Machine-learning estimates, not calculations

surrogate r2SCAN+rVV10 run on TmTl(111) (Pm-3m) grown on Zn(0001) (P63/mmc) finished: work of separation per unit area = 1.82 J/m2
surrogate r2SCAN+rVV10 run on RhTe(10-10) (P63/mmc) grown on HfN(100) (Fm-3m) finished: work of separation per unit area = 1.55 J/m2
surrogate r2SCAN+rVV10 run on TaAs(101) (I41md) grown on SrAs(10-10) (P-62m) (remark: this method failed a lab check: work of separation) finished: work of separation per unit area = 1.7 J/m2
surrogate r2SCAN+rVV10 run on Sc5Ge3(0001) (P63/mcm) grown on ZnSe(100) (F-43m) (remark: this method failed a lab check: work of separation) finished: work of separation per unit area = 2.04 J/m2